ML-r2SCAN+rVV10 predicts that non-crystalline Ta-Hf-La-Nb-O (cation ratio Ta:Hf:La:Nb = 49:19:18:14) (remark: a learned potential made the glass) has a gravimetric density of 7.31 g/cm3.
ML-r2SCAN+rVV10 predicts that non-crystalline Hf-W-Al-Ti-O (cation ratio Hf:W:Al:Ti = 45:29:16:10) (remark: a learned potential made the glass) has a gravimetric density of 6.79 g/cm3.
ML-r2SCAN+rVV10 predicts that non-crystalline In-Ga-Si-O (cation ratio In:Ga:Si = 75:17:8) (remark: a learned potential made the glass) has a gravimetric density of 6.29 g/cm3.
ML-r2SCAN+rVV10 gives amorphous Ta62Mo14Sc13Y11 oxide (remark: a learned potential made the glass) a gravimetric density of 6.74 g/cm3.
ML-r2SCAN+rVV10 gives non-crystalline Si28.6Bi2.9Y2.9Ge2.2O49.4N13.9 (remark: a learned potential made the glass) a gravimetric density of 3.29 g/cm3.
ML-r2SCAN+rVV10 predicts that non-crystalline W24.9La7O34.1N34.1 (remark: a learned potential made the glass) has a gravimetric density of 7.74 g/cm3.
ML-DFT-r2SCAN gives amorphous Cr73P14B13 (remark: a learned potential made the glass) a gravimetric density of 6.24 g/cm3.
ML-r2SCAN+rVV10 gives amorphous Si33Al32Zn19In16 oxide (remark: a learned potential made the glass) a gravimetric density of 3.82 g/cm3.
ML-r2SCAN+rVV10 gives non-crystalline germanium-antimony-sulfur (17 at.% Ge, 42 at.% Sb and 41 at.% S) (remark: a learned potential made the glass) a gravimetric density of 4.53 g/cm3.
ML-r2SCAN+rVV10 predicts that amorphous Sn94B6 oxynitride with 36% N (remark: a learned potential made the glass) has a gravimetric density of 6.24 g/cm3.
ML-r2SCAN+rVV10 gives amorphous Sb52Zn37Al11 oxide (remark: a learned potential made the glass) a gravimetric density of 5.75 g/cm3.
ML-r2SCAN+rVV10 gives non-crystalline Si30.3Al7.7Ca2.4O29.8N29.8 (remark: a learned potential made the glass) a gravimetric density of 2.84 g/cm3.
ML-DFT-r2SCAN gives amorphous tungsten-copper-hafnium (58 at.% W, 31 at.% Cu and 11 at.% Hf) (remark: a learned potential made the glass) a gravimetric density of 15.69 g/cm3.
ML-r2SCAN+rVV10 predicts that non-crystalline Ge-Sc-Al-Si-O (cation ratio Ge:Sc:Al:Si = 51:21:19:9) (remark: a learned potential made the glass) has a gravimetric density of 3.80 g/cm3.
ML-r2SCAN+rVV10 gives non-crystalline Zr-Nb-Hf-Ba-O (cation ratio Zr:Nb:Hf:Ba = 40:26:20:14) (remark: a learned potential made the glass) a gravimetric density of 5.92 g/cm3.
ML-r2SCAN+rVV10 predicts that non-crystalline bismuth-silver-tellurium (42 at.% Bi, 24 at.% Ag and 34 at.% Te) (remark: a learned potential made the glass) has a gravimetric density of 7.76 g/cm3.
ML-r2SCAN+rVV10 gives non-crystalline Ti23.2Si10.9O61.3N4.6 (remark: a learned potential made the glass) a gravimetric density of 3.36 g/cm3.
ML-r2SCAN+rVV10 gives amorphous Al76Sc24 oxide (remark: a learned potential made the glass) a gravimetric density of 3.31 g/cm3.
ML-r2SCAN+rVV10 gives amorphous Si91Ni9 oxynitride with 16% N (remark: a learned potential made the glass) a gravimetric density of 2.52 g/cm3.
ML-r2SCAN+rVV10 gives non-crystalline indium-tungsten-tellurium-selenium (26 at.% In, 11 at.% W, 3 at.% Te and 60 at.% Se) (remark: a learned potential made the glass) a gravimetric density of 5.88 g/cm3.
ML-DFT-r2SCAN gives amorphous Mo84W16 (remark: a learned potential made the glass) a gravimetric density of 11.37 g/cm3.
ML-r2SCAN+rVV10 gives non-crystalline silicon-tellurium-sulfur (37 at.% Si, 17 at.% Te and 46 at.% S) (remark: a learned potential made the glass) a gravimetric density of 2.56 g/cm3.
ML-r2SCAN+rVV10 predicts that non-crystalline Si-K-Na-W-O (cation ratio Si:K:Na:W = 52:23:18:7) (remark: a learned potential made the glass) has a gravimetric density of 2.66 g/cm3.
ML-r2SCAN+rVV10 gives non-crystalline silicon-antimony-tellurium (74 at.% Si, 4 at.% Sb and 22 at.% Te) (remark: a learned potential made the glass) a gravimetric density of 3.63 g/cm3.